Output of a DFT surrogate for real and hypothetical materials (not calculations)

PbSe(111) covered by Ag2O(100) was studied in ML-r2SCAN+rVV10 with HSE06 band edges, where its VBO (Ag2O relative to PbSe) equals -0.8 eV.